Estimated by a model fitted to DFT

[ML-predicted r2SCAN+rVV10] ScTe(101̄3)/Sb₂TeSe₂(0001) stack (remark: this method failed a lab check: work of separation): work of separation = 1.4 J/m²
[ML-predicted r2SCAN+rVV10] Nb₅Se₄(100)/ScAl₃(110) stack: work of separation = 1.2 J/m²
[ML-predicted r2SCAN+rVV10] rhombohedral MoS₂(0001)/BiAlO₃(112̄0) stack: work of separation = 0.4 J/m²
[ML-predicted r2SCAN+rVV10] Be(0001)/Ba₂ZnBi₂(110) stack (remark: this method failed a lab check: work of separation): work of separation = 0.9 J/m²
[ML-predicted r2SCAN+rVV10] W₂B(211)/BaMoO₃(100) stack: work of separation = 3 J/m²
[ML-predicted r2SCAN+rVV10] CuMnAs(100)/Sr(101̄0) stack: work of separation = 1.6 J/m²
[ML-predicted r2SCAN+rVV10] cubic La(100)/Ni₃Sn₄(001) stack: work of separation = 2.5 J/m²
[ML-predicted r2SCAN+rVV10] I4/mmm Sr4As2O(001) on R-3c AlF3(01-12): work of separation = 0.6 J/m²
[ML-predicted r2SCAN+rVV10] TaC(100)/Tl(101̄0) stack: work of separation = 1 J/m²
[ML-predicted r2SCAN+rVV10] Pd(001) on Ti-ended TiB2(0001) (aluminium diboride structure) (remark: this method has passed no lab check, and failed one on pairs that react): work of separation = 6.1 J/m²
[ML-predicted r2SCAN+rVV10] YB₄(100)/ZrRu(111) stack: work of separation = 3.4 J/m²
[ML-predicted r2SCAN+rVV10] P4/mmm Sr2Nb5O9(001) on Fm-3m K2Te(110) (remark: this method failed a lab check: work of separation): work of separation = 0.7 J/m²
[ML-predicted r2SCAN+rVV10] P63mc CdS(11-20) on I41/a ZrGeO4(001): work of separation = 0.7 J/m²
[ML-predicted r2SCAN+rVV10] NbAu₂(101̄0)/HfB₂(0001) stack: work of separation = 6 J/m²
[ML-predicted r2SCAN+rVV10] P42/mnm IrO2(100) on F-43m ZrCoBi(110) (remark: this method failed a lab check: work of separation): work of separation = 4 J/m²
[ML-predicted r2SCAN+rVV10] Ti₂O₃(011̄2)/K₃AuO(100) stack (remark: this method failed a lab check: work of separation): work of separation = 0.7 J/m²
[ML-predicted r2SCAN+rVV10] ZrW₂(111)/V₃Ge(110) stack: work of separation = 5.8 J/m²
[ML-predicted r2SCAN+rVV10] NbB₂(101̄1)/HoTl(110) stack: work of separation = 2.5 J/m²
[ML-predicted r2SCAN+rVV10] SrMg(100)/ScF₃(110) stack (remark: this method failed a lab check: work of separation): work of separation = 0.8 J/m²
[ML-predicted r2SCAN+rVV10] Li(110)/Nb₅Te₄(110) stack: work of separation = 1.2 J/m²
[ML-predicted r2SCAN+rVV10] R-3m Y2C(0001) on Pmn21 Cu2ZnSiS4(010) (remark: this method failed a lab check: work of separation): work of separation = 1.6 J/m²
[ML-predicted r2SCAN+rVV10] Fm-3m Cu(100) on Fd-3m LuIr2(100): work of separation = 3.6 J/m²
[ML-predicted r2SCAN+rVV10] LaAlO₃(101̄0)/K(110) interface (remark: this method failed a lab check: a work of adhesion's change between two substrates): work of separation = 0.5 J/m²
[ML-predicted r2SCAN+rVV10] Pm-3m TiTc(110) on Pm-3m RbCaF3(110) (remark: this method failed a lab check: work of separation): work of separation = 0.8 J/m²